Neural-network predictions:

Im-3m Fe(100) on Fm-3m MgO(100), fit 2 by ML-r²SCAN+rVV10 with HSE06 band edges (remark: this method failed a lab check) => Ec − EF at the interface 2.53 eV
YB₁₂(111) [Fm3̄m]/Bi₂Te₂Se(0001) [R3̄m] Schottky contact by ML-r²SCAN+rVV10 with HSE06 band edges (remark: this method failed a lab check) => Ec − EF at the interface -0.47 eV
Ba₃SnO(100) [Pm3̄m]/Sb₂Se₃(100) [Pnma] Schottky contact by ML-r²SCAN+rVV10 with HSE06 band edges (remark: this method failed a lab check) => Ec − EF at the interface 0.33 eV
Hf(0001) [P6₃/mmc]/GaN(0001)B [P6₃mc] Schottky contact, fit 4 by ML-r²SCAN+rVV10 with HSE06 band edges (remark: this method failed a lab check) => Ec − EF at the interface 0.50 eV
LaCu₂(101̄0) [P6/mmm]/CdSe(100) [F4̄3m] Schottky contact, fit 3 by ML-r²SCAN+rVV10 with HSE06 band edges (remark: this method failed a lab check) => Ec − EF at the interface 0.02 eV
ZrSiS(001) [P4/nmm]/Rb₂P₃(111) [Fmmm] Schottky contact by ML-r²SCAN+rVV10 with HSE06 band edges (remark: this method failed a lab check) => Ec − EF at the interface 1.39 eV
Mo₂C(101) [Pbcn]/ThSiO₄(110) [I4₁/amd] Schottky contact, fit 3 by ML-r²SCAN+rVV10 with HSE06 band edges (remark: this method failed a lab check) => Ec − EF at the interface 2.10 eV
Na(100) [Im3̄m]/RbO(001) [Immm] Schottky contact by ML-r²SCAN+rVV10 with HSE06 band edges (remark: this method failed a lab check) => Ec − EF at the interface 2.69 eV
Pm-3m NbIr3(110) on P-3m1 Ba5Ta4O15(0001) by ML-r²SCAN+rVV10 with HSE06 band edges (remark: this method failed a lab check) => Ec − EF at the interface 0.31 eV
P21/m HfTe3(10-1) on P63/mmc InSe(0001) by ML-r²SCAN+rVV10 with HSE06 band edges (remark: this method failed a lab check) => Ec − EF at the interface 0.16 eV
Fm-3m ScAs(100) on P-4m2 AlInAs2(112) [zincblende (110)] by ML-r²SCAN+rVV10 with HSE06 band edges (remark: this method failed a lab check) => Ec − EF at the interface 0.71 eV
HfN(100) [Fm3̄m]/MgI₂(0001) [P3̄m1] Schottky contact by ML-r²SCAN+rVV10 with HSE06 band edges (remark: this method failed a lab check) => Ec − EF at the interface -0.03 eV
Hf(101̄1) [P6₃/mmc]/AlGaN₂(010) [Pmc2₁] [wurtzite (10-10)] Schottky contact by ML-r²SCAN+rVV10 with HSE06 band edges (remark: this method failed a lab check) => Ec − EF at the interface 1.67 eV
Fe(110) [Im3̄m]/CuNbO₃(110) [C2/m] Schottky contact by ML-r²SCAN+rVV10 with HSE06 band edges (remark: this method failed a lab check) => Ec − EF at the interface 0.55 eV
ZrS(001) [P4/nmm]/CaO(100) [Fm3̄m] Schottky contact by ML-r²SCAN+rVV10 with HSE06 band edges (remark: this method failed a lab check) => Ec − EF at the interface 2.90 eV
ZrS(001) [P4/nmm]/Ca₂Al₂O₅(110) [Ima2] Schottky contact by ML-r²SCAN+rVV10 with HSE06 band edges (remark: this method failed a lab check) => Ec − EF at the interface 2.81 eV
Fm-3m Co(111) on R-3m SrCN2(01-12) by ML-r²SCAN+rVV10 with HSE06 band edges (remark: this method failed a lab check) => Ec − EF at the interface 1.85 eV
AlB₂(0001) [P6/mmm]/BaHfN₂(001) [P4/nmm] Schottky contact by ML-r²SCAN+rVV10 with HSE06 band edges (remark: this method failed a lab check) => Ec − EF at the interface 1.82 eV
I41md NbP(101) on I41/amd ScVO4(100) by ML-r²SCAN+rVV10 with HSE06 band edges (remark: this method failed a lab check) => Ec − EF at the interface 0.36 eV
PrMg(110) [Pm3̄m]/CuAlTe₂(110) [I4̄2d] Schottky contact by ML-r²SCAN+rVV10 with HSE06 band edges (remark: this method failed a lab check; 4f levels left out) => Ec − EF at the interface 0.98 eV
CrSb(101̄0) [P6₃/mmc]/ZnSe₂(100) [Pa3̄] Schottky contact by ML-r²SCAN+rVV10 with HSE06 band edges (remark: this method failed a lab check) => Ec − EF at the interface 1.20 eV
Al(100) [Fm3̄m]/LaRhO₃(001) [Pnma] Schottky contact by ML-r²SCAN+rVV10 with HSE06 band edges (remark: this method failed a lab check) => Ec − EF at the interface 0.73 eV
YSb(100) [Fm3̄m]/BaSnO₃(100) [Pm3̄m] Schottky contact by ML-r²SCAN+rVV10 with HSE06 band edges (remark: this method failed a lab check) => Ec − EF at the interface -0.51 eV
Zn(0001) [P6₃/mmc]/NdAlO₃(0001) [R3̄c] Schottky contact by ML-r²SCAN+rVV10 with HSE06 band edges (remark: this method failed a lab check; 4f levels left out) => Ec − EF at the interface 1.19 eV
Ti₂AlC(0001) [P6₃/mmc]/KTaO₃(100) [Pm3̄m] Schottky contact by ML-r²SCAN+rVV10 with HSE06 band edges (remark: this method failed a lab check) => Ec − EF at the interface -0.12 eV
SrNb₄O₆(001) [P4/mmm]/ZnS(100) [F4̄3m] Schottky contact by ML-r²SCAN+rVV10 with HSE06 band edges (remark: this method failed a lab check) => Ec − EF at the interface 0.77 eV
V(100) [Im3̄m]/Cu₂CdSnTe₄(001) [I4̄2m] Schottky contact by ML-r²SCAN+rVV10 with HSE06 band edges (remark: this method failed a lab check) => Ec − EF at the interface 0.31 eV
PtTe(0001) [R3̄m]/InGaN₂(010) [Pmc2₁] [wurtzite (10-10)] Schottky contact by ML-r²SCAN+rVV10 with HSE06 band edges (remark: this method failed a lab check) => Ec − EF at the interface 0.45 eV
RuAl(110) [Pm3̄m]/Ca₂AsI(0001) [R3̄m] Schottky contact by ML-r²SCAN+rVV10 with HSE06 band edges (remark: this method failed a lab check) => Ec − EF at the interface 1.10 eV
LaMg(100) [Pm3̄m]/ThOS(001) [P4/nmm] Schottky contact, fit 2 by ML-r²SCAN+rVV10 with HSE06 band edges (remark: this method failed a lab check) => Ec − EF at the interface -0.40 eV
LiTl(110) [Pm3̄m]/LiRhO₂(0001) [R3̄m] Schottky contact by ML-r²SCAN+rVV10 with HSE06 band edges (remark: this method failed a lab check) => Ec − EF at the interface 1.11 eV
Ni₃C(101̄4) [R3̄c]/Ge₂ON₂(110) [Cmc2₁] Schottky contact by ML-r²SCAN+rVV10 with HSE06 band edges (remark: this method failed a lab check) => Ec − EF at the interface 1.73 eV